Estimated by a model fitted to DFT

estimated HSE06 hybrid DFT run on HZO in Pc, #7, phosphorus-zirconium pair (P_Zr–Zr_Hf), an ordered alloy (remark: shallow levels aren't counted) finished: (3-/1-) level relative to the valence band maximum = 4.9 eV
ML-predicted HSE06 hybrid DFT run on bixbyite indium oxide, vacancy-sodium pair (V_O–Na_i) (remark: shallow levels aren't counted) finished: (2+/3+) level relative to the valence band maximum = 2.23 eV